GaAs0.8125P0.1875/Al0.75Ga0.25As0.375Sb0.625 on In0.25Ga0.75P(001) | ML-HSE06 with spin–orbit coupling (remark: this method failed a lab check) | band offset CBM(Al$_{0.75}$Ga$_{0.25}$As$_{0.375}$Sb$_{0.625}$) − CBM(GaAs$_{0.8125}$P$_{0.1875}$) -0.30 eV
TiTaAs3O12 (space group #161) | ML-DFT (r2SCAN) | electron effective mass 5.0 mₑ
β-(Al$_{0.75}$In$_{0.25}$)$_2$O$_3$–β-Al$_{1.25}$In$_{0.5}$Ga$_{0.25}$O$_3$ heterointerface, coherently strained to (010)-oriented β-Al$_{0.5}$Ga$_{1.5}$O$_3$ | an ML model of a dielectric-dependent hybrid with spin–orbit coupling (remark: this method failed a lab check) | band offset VBM(β-Al$_{1.5}$In$_{0.5}$O$_3$) − VBM(β-Al$_{1.25}$In$_{0.5}$Ga$_{0.25}$O$_3$) -0.09 eV
MgCu$_2$SiO$_4$ (space group P2$_1$) | ML-DFT (r2SCAN) | average linear thermal expansion coefficient at room temperature 6.9 10⁻⁶/K
BaSr2TiO5 (space group C2/m) | ML-DFT (r2SCAN) | estimated energy gap 3.36 eV
1L-SnSe$_2$ supported on Fe(110) | ML-r²SCAN+rVV10 with HSE06 band edges (remark: this method failed a lab check) | n-type Schottky barrier 0.38 eV
HfSe2 (space group P-3m1), Br on Se's site | ML-r²SCAN+rVV10 with HSE06 band edges (remark: further charges may be stable) | transition level ε(+/0) measured from the VBM 1.13 eV
La$_3$CS$_2$ (space group I4/mmm) | ML-r²SCAN+rVV10 | K$_0$ 87 GPa
LiBS$_2$O$_8$ (space group Pc), at 300 kelvin | ML-DFT (r2SCAN) | k$_L$ (no isotope scattering) 2.36 W/mK
CsFe8 (space group I4/mmm), (301) surface | ML-DFT (r2SCAN) | work function Φ 3.06 eV
a-SiO$_2$/(In,Th)O$_x$/a-HfO$_2$ (In:Th = 75:25 in the interlayer) | ML-DFT (r2SCAN) (remark: a learned potential made the glass; this method failed a lab check; the HfO2 is largely crystalline) | shift in threshold voltage -0.157 V
Al$_{0.4375}$Ga$_{0.5625}$As$_{0.3125}$P$_{0.6875}$–AlAsP (68.75% P) heterointerface, coherently strained to (001)-oriented Al$_{0.0625}$Ga$_{0.9375}$P | ML-HSE06 with spin–orbit coupling (remark: this method failed a lab check) | band offset CBM(AlAs$_{0.3125}$P$_{0.6875}$) − CBM(Al$_{0.4375}$Ga$_{0.5625}$As$_{0.3125}$P$_{0.6875}$) -0.34 eV